These calculated values have been blurred a little, so none is exact

alpha-Al2O3 (R-3c), Zn on Al's site next to a vacancy of O / approximate HSE06 (remark: at or just beyond a band edge in HSE06) / (-/2-) charge transition level above the VBM: 7.58 eV
GaN (gallium(III) nitride), Mg–Li defect pair (Mg<sub>Ga</sub>–Li<sub>Ga</sub>) / approximate HSE06 (remark: the host may rearrange around Li_Ga–Mg_Ga(0)) / binding energy E<sub>b</sub> for neutral defects (energy released on pairing): 0.37 eV
monoclinic hafnia, N–Ca defect pair (N<sub>O</sub>–Ca<sub>Hf</sub>) / approximate HSE06 / (+/0) charge transition level above the VBM: 2.04 eV
monoclinic zirconium dioxide (P2<sub>1</sub>/c), Ti–La defect pair (Ti<sub>Zr</sub>–La<sub>Zr</sub>) / approximate HSE06 (remark: the host may rearrange around La_Zr–Ti_Zr(+1)) / (+/0) charge transition level below the CBM: 4.89 eV
A-lanthana, H–H defect pair (H<sub>i</sub>–H<sub>i</sub>) / approximate HSE06 / binding energy E<sub>b</sub> for (H<sub>i</sub>-H<sub>i</sub>)<sup>2-</sup> formed from H<sub>i</sub><sup>-</sup> + H<sub>i</sub><sup>-</sup> (energy released on pairing): 0.06 eV
BN (boron nitride) (F-43m), vacancy–Mg defect pair (V<sub>B</sub>–Mg<sub>B</sub>) / approximate HSE06 (remark: Mg_B–v_B(-4) may not be converged; Mg_B–v_B can rearrange into a lower defect; v_B(-3) may not be converged) / binding energy E<sub>b</sub> for Fermi energy at the conduction band edge (energy released on pairing): -1.79 eV
quartz (silicon dioxide) (P3<sub>2</sub>21), O–H defect pair (O<sub>i</sub>–H<sub>i</sub>) / approximate HSE06 / binding energy E<sub>b</sub> for Fermi energy at the valence band edge (energy released on pairing): -0.44 eV
ordered Hf<sub>0.5</sub>Zr<sub>0.5</sub>O<sub>2</sub> (Pc), F–Al defect pair (F<sub>O</sub>–Al<sub>Zr</sub>), chemically ordered alloy / approximate HSE06 / binding energy E<sub>b</sub> for Fermi energy at the conduction band edge (energy released on pairing): 0.26 eV
diamond cubic Si (Fd-3m), As on Si's site next to interstitial Si / approximate HSE06 (remark: As_Si–Si_i(0) has rearranged away from the named sites) / (+/0) charge transition level above the VBM: 0.53 eV
Ge (germanium), Sb–S defect pair (Sb<sub>Ge</sub>–S<sub>Ge</sub>) / approximate HSE06 (remark: at or just beyond a band edge in HSE06) / (+/-) charge transition level above the VBM: 0.32 eV
monoclinic gallium(III) oxide, Sn–S defect pair (Sn<sub>Ga</sub>–S<sub>O</sub>) / approximate HSE06 (remark: S_O–Sn_Ga(+5) may not be converged; S_O(+4) may not be converged; the host may rearrange around S_O(+4)) / binding energy E<sub>b</sub> for (S<sub>O</sub>-Sn<sub>Ga</sub>)<sup>5+</sup> formed from S<sub>O</sub><sup>4+</sup> + Sn<sub>Ga</sub><sup>+</sup> (energy released on pairing): -1.53 eV
rutile GeO2 (P42/mnm), N on O's site next to interstitial H / approximate HSE06 (remark: N_O–H_i(+4) may not be converged) / binding energy E<sub>b</sub> for (N<sub>O</sub>-H<sub>i</sub>)<sup>4+</sup> formed from N<sub>O</sub><sup>3+</sup> + H<sub>i</sub><sup>+</sup> (energy released on pairing): -0.61 eV
rhombohedral LaAlO3 (R-3c), F on O's site next to F on O's site / approximate HSE06 / binding energy E<sub>b</sub> for neutral defects (energy released on pairing): 0.19 eV
W (Im-3m), C migration by the interstitial mechanism, bcc / approximate r²SCAN / 3D migration barrier: 1.91 eV
3C-silicon carbide (F-43m), diffusion of interstitial Ta, 1+ charge state / approximate r²SCAN (remark: r2SCAN's barrier changed by -0.30 eV from the smaller supercell to the larger, so it may not be converged in the cell's size; In r2SCAN, at the lowest form, the triplet lies only +0.33 eV from the closed shell before it relaxes, and it has a path only in the smaller cell) / 3D migration barrier: 1.27 eV
hcp titanium (P6<sub>3</sub>/mmc), diffusion of interstitial He / approximate r²SCAN / 3D migration barrier: 0.25 eV